Estimates from a network trained on simulations for known or invented materials (not simulated directly)

Calculations on a Ti₃Ga contact on Si(001), with Pd segregated at the interface with ML-r2SCAN with HSE06 band edges (remark: this method failed a lab check) yield a hole barrier of 0.73 eV.
With ML-r2SCAN meta-GGA, we obtain for Mg₂InPN₄ in No. 37 a mean sound speed of 4.87 km/s.
With ML-r2SCAN+U shifted to the HSE06 gap, we obtain for Ca₃YCr₂O₈ in No. 1 a refractive index at long wavelengths of 2.18.
With ML-r2SCAN meta-GGA, we obtain for Sr₃V₄O₁₂ in No. 204 a reflectance (450 nm) of 25.5 %.